Wherever a method is named below, the value is a machine-learned estimate of what it would give, not a calculation or measurement. Some random noise has been added.

Within the ML-estimated HSE06 hybrid DFT approximation, the binding energy Eb for neutral pair from neutral constituents (isolated defects minus complex) for a defect pair of aluminum in an interstitial position and a phosphorus dopant on a selenium site in 2H-Se2W takes the value 1.9 eV.
If ML-estimated HSE06 hybrid DFT is used for the Y-Co pair (Y_Be–Co_Be) in bromellite (BeO), the resulting binding energy E_b for neutral defects (isolated defects minus complex) is 1.0 eV.
Method: ML-estimated HSE06 hybrid DFT; property: E_bind (positive if bound) for neutral pair from neutral constituents; structure: the Au_i-V_In associate in CuAu-I ordered InGaAs2 (P-4m2, no. 115, ordered alloy structure); value: 2.6 eV.
If ML-estimated HSE06 hybrid DFT is used for P on O's site next to interstitial Zr in monoclinic HfO2 (P21/c), the resulting complex binding energy for neutral defects (positive means attraction) is 4.3 eV.
For the (Br_O + Ta_i) complex in α-quartz GeO2, ML-estimated HSE06 hybrid DFT gives the association energy (positive means attraction) for neutral pair from neutral constituents as -1.00 eV.
ML-estimated HSE06 hybrid DFT puts the binding energy (drop in energy from two distant neutral defects to one neutral pair) for WS₂ monolayer containing the Mn adatom and the Ni adatom as nearest neighbours at 1.6 eV.
ML-estimated HSE06 hybrid DFT predicts the binding energy (positive if they attract) (between neutral defects) for the Sr–Ta complex (Sr_In–Ta_i) in ZB indium phosphide to be 2.01 eV.
For interstitial sodium neighboring a copper substitutional on tin in cassiterite (SnO2), the ML-estimated HSE06 hybrid DFT binding energy (positive if they attract) (between neutral defects) is 2.77 eV.
Our ML-estimated HSE06 hybrid DFT estimate of the binding energy of the complex (neutral pair from neutral constituents, positive means attraction) for the N(i)–Te(O) center in indium gallium zinc oxide (InGaZnO4) (#10, an ordered alloy) is 0.2 eV.
With the ML-estimated HSE06 hybrid DFT functional, the complex binding energy (neutral defects, positive means attraction) for Cr on Ti's site next to interstitial Ti in rutile TiO2 (P42/mnm) works out to 2.59 eV.
ML-estimated HSE06 hybrid DFT predicts the binding energy Eb for neutral defects (isolated defects minus complex) for the C_Ce-B_i complex in ceria (CeO2) to be 3.94 eV.
ML-estimated HSE06 hybrid DFT predicts the neutral binding energy (referenced to the two isolated neutral defects, positive if pairing is favoured) for Sr substituting for W directly beside Sr substituting for W in WS₂ monolayer to be about 0.5 eV.
ML-estimated HSE06 hybrid DFT puts the association energy (neutral defects, positive if bound) for a native N interstitial neighboring an Au interstitial in wurtzite AlN at 0.8 eV.
For the (H$_\text{Sb}$ + Cr$_\text{Ga}$) complex in zinc-blende gallium(III) antimonide (No. 216), the ML-estimated HSE06 hybrid DFT pair binding energy (neutral pair from neutral constituents, energy cost of separating the pair) is 1.1 eV.
If you need the binding energy (positive if they attract) (between neutral defects) for Zr on W's site next to interstitial Mo in 2H-WS2 (P63/mmc), ML-estimated HSE06 hybrid DFT gives 2.0 eV.
